Within ML-r²SCAN, Sr2Sc3Si5Ni3Pd8 [#62] is found to have a room-temperature resistivity of 53 μΩ cm.
Within ML-GGA-PBEsol, Nb10GaRh7Au2 [#186] is found to have a room-temperature resistivity of 83 μΩ cm.
Within ML-PBEsol + SOC, PdGe [#62] is found to have a room-temperature resistivity of 16.6 μΩ cm.
Ba2NiSi3 [#69] was studied in ML-r²SCAN, where its room-temperature resistivity equals 64 μΩ cm.